Crystal & Symmetry & System & Functional & Surface energy per unit area [J/m²] \\
\hline
Be3B & Cmcm & (010) surface & ML-r2SCAN meta-GGA & 1.49 \\
cesium tin magnesium bromide (Cs2SnMgBr6) & Fm-3m & (1 0 0) surface plane & ML-r2SCAN meta-GGA & 0.14 \\
Si6CaSb(0001) surface & P-6m2 & - & ML-DFT (PBEsol) & 0.53 \\
tin ditelluride(0 0 1) surface & Pbca & - & ML-r2SCAN+rVV10 & 0.20 \\
Sr3CaMgSnAs8 & P21/c & (11-1) surface & ML-r2SCAN+rVV10 & 0.70 \\
ScHO & P-4m2 & (001) surface & ML-r2SCAN+rVV10 & 1.12 \\
intermetallic Lu6Co16Mn7(1 1 0) surface & Fm-3m & - & ML-r2SCAN meta-GGA & 1.98 \\
BC36I6N6F27(1 1 1) surface & P4/mmm & - & ML-r2SCAN+D4 & 0.11 \\
Ba5I6Br4O30(1 0 0) surface & Pa-3 & - & ML-r2SCAN meta-GGA & 0.38 \\
Sr2Cu2Si2NiGe3(0 0 1) surface & P2_1/m & - & ML-r2SCAN meta-GGA & 0.97 \\
gallium aluminum nitride (GaAlN4) & P-1 & (1 1 -1) surface plane & ML-r2SCAN meta-GGA & 0.86 \\
BaSr7Te2As4(2 2 -1) surface & Cc & - & ML-r2SCAN+rVV10 & 0.74 \\